Surrogate-model predictions

ML-HSE06 gives C on O's site next to interstitial Fe in monoclinic HfO2 (P21/c) (remark: shallow levels aren't counted) a transition level below conduction band (0/-1) of 2.12 eV.